Estimated by a model fitted to DFT

Within surrogate HSE06, a complex of Zn in place of one Hf atom and interstitial N in Hf0.5Zr0.5O2 in hafnia's polar orthorhombic form, with Hf and Zr in alternate (001) planes is found to have a binding energy (positive if they attract) (Zn_Hf(-2) + N_i(-1) → Zn_Hf–N_i(-3)) of -0.03 eV.

A complex of Ga in place of one Zr atom and interstitial Cu in monoclinic ZrO2 in P21/c was studied in ML-predicted HSE06, where its binding energy of the neutral pair equals 4.77 eV.

The Mn-on-Mg substitution and P substituting for Mg on neighbouring sites in rock-salt MgO was studied in ML-estimated HSE06 (remark: shallow levels aren't counted), where its transition level above valence band (-1/-2) equals 5.68 eV.

An O interstitial beside a Mn interstitial in monoclinic HfO2 in P21/c was studied in surrogate HSE06, where its defect-pair binding energy for Mn_i(+3) + O_i(0) → Mn_i–O_i(+3) equals 0.99 eV.

Within surrogate HSE06, C in place of one N atom next to Fe substituting for Al in 2H-AlN (remark: shallow levels aren't counted) is found to have a -1/-2 level relative to the VBM of 4.46 eV.

One Fe atom in place of a host Ga atom and the Ta-on-Ga substitution side by side in monoclinic Ga2O3 was studied in surrogate HSE06, where its binding energy (positive if they attract) (between neutral defects) equals 0.72 eV.

Y on Be's site next to interstitial C in wurtzite BeO was studied in ML-estimated HSE06 (remark: shallow levels aren't counted), where its +5/+3 level, VBM-referenced equals 1.24 eV.

Within ML-estimated HSE06, the nearest-neighbour configuration of Ag substituting for Si and C occupying one Si site in 3C-SiC (remark: shallow levels aren't counted) is found to have a transition level above valence band (-1/-2) of 1.55 eV.

The Ga_Si-Sc_Si complex in quartz (SiO2) in P3221 was studied in surrogate HSE06 (remark: shallow levels aren't counted), where its thermodynamic charge transition level (-1/-2) from the valence band equals 3.27 eV.

Within ML-HSE06, the Ag_Zn-Zr_Zn pair in InGaZnO4 in P2/m (an ordered alloy) is found to have a neutral-state association energy of 2.84 eV.

The Li_Al substitutional defect directly beside a single Ga atom replacing Al in alpha-Al2O3 was studied in ML-estimated HSE06, where its binding energy (positive if they attract) (Ga_Al(0) + Li_Al(-2) → Ga_Al–Li_Al(-2)) equals 0.05 eV.

Within ML-predicted HSE06, the nearest-neighbour configuration of the W_S substitutional defect and one Si atom in place of a host W atom in 2H-WS2 in P63/mmc is found to have a binding energy (positive if they attract) (Si_W(-1) + W_S(0) → Si_W–W_S(-1)) of 0.47 eV.

Within ML-HSE06, the nearest-neighbour configuration of a single Au atom replacing Si and the Pd_Si substitutional defect in Si-I is found to have a binding energy, neutral complex from neutral partners of 1.51 eV.

Within estimated HSE06, interstitial F next to interstitial Li in anatase TiO2 is found to have a binding energy in the neutral charge state of 2.82 eV.

Within surrogate HSE06, P migration by the interstitial mechanism in Ge in Fd-3m (diamond-cubic, charge -1) is found to have a migration enthalpy of 0.65 eV.

Nb substituting for Ga in the first coordination shell of one Ga atom in an interstitial position in α-GaN was studied in ML-HSE06, where its fixed-charge binding energy for Nb_Ga(+2) + Ga_i(+1) → Nb_Ga–Ga_i(+3) equals 0.48 eV.

Within ML-predicted DFT-HSE06, a pair made of interstitial vanadium and a calcium-on-indium substitution in bixbyite indium sesquioxide in Ia-3, No. 206 (remark: shallow levels aren't counted) is found to have a (2+/+) CTL above the VBM of 2.42 eV.

Within ML-predicted HSE06, one Ni atom in an interstitial position as a nearest neighbour of a single O interstitial in cubic Y2O3 is found to have a binding energy with pair and constituents neutral of 2.6 eV.

Nb in place of one Mo atom next to Ti on the Mo site in bulk 2H-MoS2 was studied in surrogate HSE06 (remark: shallow levels aren't counted), where its transition level above valence band (-2/-3) equals 1.14 eV.

Within ML-predicted HSE06, Mn at a site normally held by Al and a vacant La site on neighbouring sites in rhombohedral LaAlO3 in R-3c is found to have a fixed-charge binding energy (q = 0) of 1.3 eV.

Within ML-estimated r2SCAN, the interstitial S atom in charge state 0 in HfSiO4 (zircon-type) is found to have a diffusion barrier of 0.55 eV.

The As_Zn-Li_Zn complex in wurtzite ZnO was studied in surrogate HSE06, where its binding energy (positive if they attract) (between neutral defects) equals 3.03 eV.

The Co_i-Fe_i complex in A-La2O3 was studied in ML-HSE06, where its binding energy evaluated at mid-gap equals 0.14 eV.

The nearest-neighbour configuration of a single K atom replacing C and the S_C substitutional defect in diamond (C) was studied in ML-estimated HSE06, where its stabilization energy of the pair in K_C(-1) + S_C(+2) → K_C–S_C(+1) equals 5.12 eV.